# Learned estimates of DFT results

ML-DFT-r2SCAN run on diyttrium dioxide sulfide [P63/mmc], neutral S-site vacancy, in the sulfur-rich limit finished: formation energy = 5.3 eV
ML-DD-RSH-CAM run on C10H14In2I2N4Se2 [P21/c], H-site vacancy (remark: further charges may be stable) finished: transition level above valence band (0/-1) = 3.3 eV